Machine-learning estimates, not calculations

- cubic holmium monotelluride (100) grown on tetragonal lanthanum oxyfluoride (100): ML-r2SCAN+rVV10 (remark: this method failed a lab check: work of separation) W_sep 0.8 J m⁻²